These notes report only estimates from a machine-learned model of what the named methods would give, not calculations or measurements. Some random noise has been added.

Note that the ML-r²SCAN segregation energy (energy change on moving the dopant from inside the semiconductor to its most stable interface site) for one Ni atom in an interstitial position located at the Si(001)/a-Ta0.9Nb0.1O2.5 boundary (remark: an idealized interface; a learned potential made the glass) is about 0.2 eV.
The ML-HSE06 result for the full dissociation energy (cost of separating the cluster into a vacancy and individual dopants, all neutral) of the vacancy-centred BeTe3V cluster in diamond cubic Si (Fd-3m) is 10.32 eV.
In ML-r²SCAN, the segregation energy (best interface site versus semiconductor bulk, negative values favour pile-up) associated with one Ti atom in an interstitial position at the interface between Ca2N (relaxed from COD 2200084) and Si(111) (remark: an idealized interface) is about -0.9 eV.
Based on ML-HSE06, the trapping energy (energy released when the neutral cluster binds one more neutral interstitial) for an interstitial N atom bound to the vacancy-dopant cluster Ga2V in germanium (Ge) is estimated at 4.2 eV.
